# Output of a DFT surrogate for real and hypothetical materials (not calculations)

With ML-r2SCAN+U, we obtain for La3MnO7 (Pmn21) an effective mass of electrons along the crystallographic c axis of 10.6 mₑ.
Calculations on Ta6Nb9Al2W (Cmmm) with ML-r2SCAN meta-GGA yield a figure of merit ρ0λ of 9.7 ×10⁻¹⁶ Ω m².
With ML-r2SCAN meta-GGA, we obtain for CuFeSnGe (Amm2) a 650 nm reflectance of 60.1 %.
Calculations on Y3HoPd4 (P4/mmm) with ML-r2SCAN meta-GGA yield an average volume per atom of 21.3 Å3/atom.
Calculations on Fe2NiPt4Pd (P4mm) with ML-r2SCAN meta-GGA yield a formation enthalpy with spin-orbit coupling of -0.21 eV/atom.
With ML-r2SCAN+rVV10 shifted to the HSE06 gap, we obtain for Na3GeS3 (P21/c) an ideal solar cell efficiency for a 0.5 μm thick absorber with direct absorption only of 0.7 %.
With ML-r2SCAN meta-GGA, we obtain for LiMnCu4Hg4 (C2/m) a B/G of 4.06.
With ML-r2SCAN meta-GGA, we obtain for YMg4Ag2 (Cmmm) a minimum principal-axis bare plasma energy ħω_p,min of 5.60 eV.